These calculated values have been blurred a little, so none is exact.

For the binding energy for neutral pair from neutral constituents (energy released on pairing) for C on O's site next to Sr on Hf's site in monoclinic HfO2 (P21/c) (remark: the host may rearrange around Sr_Hf(0)), the approximate HSE06 value is 5.2 eV.
Method: approximate HSE06; property: E_mig for 3D diffusion; structure: Cl migration by the interstitial mechanism in Al2O3 (R-3c, corundum, charge -1) (remark: In r2SCAN a form with the displaced host atom further from the guest, or the host further rearranged, lies up to 0.2 eV below the lowest compact form; The r2SCAN search in 270 sites also met a path whose top is at only about 0.8 eV); value: about 1.73 eV.
Note that the approximate r²SCAN with HSE06 band edges n-SBH for LuB2 on Si(001) (remark: this method failed its lab check) is about 0.48 eV.
For F_O–Al_Ge in alpha-quartz germanium dioxide, the lowest energy found at a separation of 3.42 Å relative to the nearest-neighbor pair (charge state 0) expected from approximate r2SCAN is 1.01 eV.
